Rb2TaTe3 in #2 by ML-r²SCAN and r²SCAN+rVV10 → static k value 7.3
CaCN2 in #166, Se incorporated on the N sublattice, growth conditions most conducive to defect formation by ML-r²SCAN with HSE06 band edges (remark: further charges may be stable) → formation energy with the Fermi level at midgap 4.23 eV